Approximate values from a learned model (not simulated directly).

BiCdO3 (R3); ML-r²SCAN; hole mass 3.4 m0
Fr2RbScF6 (Fm-3m); ML-r²SCAN; hole mass 12.4 m0
Tutton salt Tl2Mg(SeO4)2·6H2O; ML-r²SCAN; hole mass 6.1 m0
strontium gallate (Cmce); an ML model of a calculation of effective masses (r2SCAN on HSE06's structure, without spin-orbit coupling); average hole effective mass 4.0 m0
TlCd2CuSb2S7 (I-42m); ML-r²SCAN; hole mass 1.90 m0
KSrAuH4 (P2_1/m); ML-r²SCAN; hole mass 1.22 m0
C17H8Br2F4O2 (P-1); ML-r2SCAN+rVV10; hole mass 8.2 m0
C13H18N2O4 (Ibca); ML-r2SCAN+rVV10; hole mass 9.4 m0
Mn3O2F4 (P42/mnm); ML-r2SCAN+U; hole mass 4.7 m0
BaCaAl2O5 (P21212); ML-r²SCAN; hole mass 5.7 m0
AgPuO2(AsO4) (P-1); ML-r²SCAN; hole mass 7.3 m0
In3GaGe2Se6S2 (Pm); ML-HSE06 with spin-orbit coupling where it matters, averaged at 300 K, over all directions; average hole effective mass (HSE06) 0.83 m0
Ag2Bi2S3Br2 (P-1); ML-r²SCAN; hole mass 1.44 m0
B12H18N8O6 (P-1); ML-r2SCAN+rVV10; hole mass 7.5 m0
LaNb7O19 (P-6c2); ML-r²SCAN; hole mass 5.7 m0
LiHfNbO5 (Pnma); ML-r²SCAN; hole mass 2.73 m0
CsNb2PS10 (Pc); ML-r2SCAN+rVV10; hole mass 5.3 m0
K2SiTeO6 (R3); ML-r2SCAN+rVV10; hole mass 14.2 m0
Na7GaTe4O13 (Pbam); ML-r²SCAN; hole mass 4.5 m0
LiKHgF4 (P2_1/m); ML-r2SCAN+rVV10; hole mass 3.7 m0
ZrTe2O8 (Pnma); ML-r²SCAN; hole mass 3.4 m0
RbU2O6 (Imma); ML-r2SCAN+U; hole mass 29.5 m0
NaHg2GaF8 (P2/m); ML-r²SCAN; hole mass 5.1 m0
phenakite-type lithium zinc phosphate; ML-r²SCAN; hole mass 8.0 m0